ML-DFT (r2SCAN) predicts that orthorhombic Ga2 P1 Te1(001) surface (Pmmn) has a work function of 4.6 eV.